Estimated by a model fitted to DFT

monoclinic HfO2 (P21/c), Ti on Hf's site next to interstitial Fe by ML-HSE06 -> binding energy (positive if they attract) (Fermi level at the conduction band's bottom) 0.1 eV